Predictions of a model fitted to DFT for materials that may not exist.

We ran ML-HSE06 with spin–orbit coupling on the junction between Ge and Si0.78125Ge0.1875Ga0.03125, coherently strained to (001)-oriented Al0.25Ga0.75As (remark: this method failed a lab check) and found that its Ev(Ge) - Ev(Si0.78125Ge0.1875Ga0.03125) is 0.50 eV. When the junction between GaAs1−xPx (x = 0.3125) and Ge1−xSnx (x = 0.09375), coherently strained to (110)-oriented Ge is calculated with ML-HSE06 with spin–orbit coupling (remark: this method failed a lab check), the Ev(GaAs0.6875P0.3125) - Ev(Ge0.90625Sn0.09375) is -0.90 eV. When the junction between In0.6875Ga0.3125As0.4375P0.5625 and InxGa1−xSb (x = 0.1875), coherently strained to (110)-oriented GaAs is calculated with ML-HSE06 with spin–orbit coupling (remark: this method failed a lab check), the Ev(In0.6875Ga0.3125As0.4375P0.5625) - Ev(In0.1875Ga0.8125Sb) is -1.26 eV. We ran ML-HSE06 with spin–orbit coupling on In0.5625Al0.0625Ga0.375P/In0.625Al0.375As on GaAs0.8125P0.1875(110) (remark: this method failed a lab check) and found that its Ev(In0.5625Al0.0625Ga0.375P) - Ev(In0.625Al0.375As) is -0.56 eV. When the junction between In0.1875Al0.625Ga0.1875N and AlxGa1−xN (x = 0.6875), coherently strained to (10−10)-oriented GaN is calculated with ML-HSE06 with spin–orbit coupling (remark: this method failed a lab check), the Ev(In0.1875Al0.625Ga0.1875N) - Ev(Al0.6875Ga0.3125N) is 0.12 eV. We ran ML-HSE06 with spin–orbit coupling on the junction between ZnSe1−xTex (x = 0.8125) and GaAs1−xSbx (x = 0.5), coherently strained to (110)-oriented InAs (remark: this method failed a lab check) and found that its Ev(ZnSe0.1875Te0.8125) - Ev(GaAs0.5Sb0.5) is -0.67 eV. When the junction between InP and InxAl1−xAs (x = 0.4375), coherently strained to (001)-oriented In0.75Al0.25As0.1875P0.8125 is calculated with ML-HSE06 with spin–orbit coupling (remark: this method failed a lab check), the Ev(InP) - Ev(In0.4375Al0.5625As) is -0.14 eV. When the junction between InAs1−xPx (x = 0.8125) and AlAs1−xSbx (x = 0.75), coherently strained to (110)-oriented In0.4375Ga0.5625As is calculated with ML-HSE06 with spin–orbit coupling (remark: this method failed a lab check), the Ev(InAs0.1875P0.8125) - Ev(AlAs0.25Sb0.75) is -0.60 eV. We ran ML-HSE06 with spin–orbit coupling on the junction between In0.1875Al0.5Ga0.3125As0.4375Sb0.5625 and AlAs1−xSbx (x = 0.75), coherently strained to (001)-oriented CdSe0.75Te0.25 (remark: this method failed a lab check) and found that its Ev(In0.1875Al0.5Ga0.3125As0.4375Sb0.5625) - Ev(AlAs0.25Sb0.75) is 0.13 eV. We ran ML-HSE06 with spin–orbit coupling on In0.75Ga0.25As0.8125Sb0.1875/In0.75Al0.1875Ga0.0625As on In0.875Al0.125As(001) (remark: this method failed a lab check) and found that its Ev(In0.75Ga0.25As0.8125Sb0.1875) - Ev(In0.75Al0.1875Ga0.0625As) is 0.27 eV. When the junction between Si1−xGex (x = 0.875) and In0.1875Al0.625Ga0.1875P, coherently strained to (110)-oriented Ge is calculated with ML-HSE06 with spin–orbit coupling (remark: this method failed a lab check), the Ev(Si0.125Ge0.875) - Ev(In0.1875Al0.625Ga0.1875P) is 1.30 eV. We ran ML-HSE06 with spin–orbit coupling on the junction between Al0.4375Ga0.5625As0.9375Sb0.0625 and MgS1−xTex (x = 0.5625), coherently strained to (110)-oriented Ge (remark: this method failed a lab check) and found that its Ev(Al0.4375Ga0.5625As0.9375Sb0.0625) - Ev(MgS0.4375Te0.5625) is 0.64 eV. When Si0.4375Ge0.5625/Si0.1875Ge0.8125 on Si0.875Ge0.125(001) is calculated with ML-HSE06 with spin–orbit coupling (remark: this method failed a lab check), the Ev(Si0.4375Ge0.5625) - Ev(Si0.1875Ge0.8125) is -0.26 eV. When the junction between Si1−xGex (x = 0.84375) and Si1−xGex (x = 0.03125), coherently strained to (110)-oriented Si is calculated with ML-HSE06 with spin–orbit coupling (remark: this method failed a lab check), the Ev(Si0.15625Ge0.84375) - Ev(Si0.96875Ge0.03125) is 0.88 eV. We ran ML-HSE06 with spin–orbit coupling on the junction between AlAs1−xPx (x = 0.625) and Si1−xGex (x = 0.6875), coherently strained to (001)-oriented Si (remark: this method failed a lab check) and found that its Ev(AlAs0.375P0.625) - Ev(Si0.3125Ge0.6875) is -1.23 eV. We ran ML-HSE06 with spin–orbit coupling on AlAs/Al0.75Ga0.25As on GaAs0.1875P0.8125(110) (remark: this method failed a lab check) and found that its Ev(AlAs) - Ev(Al0.75Ga0.25As) is -0.15 eV.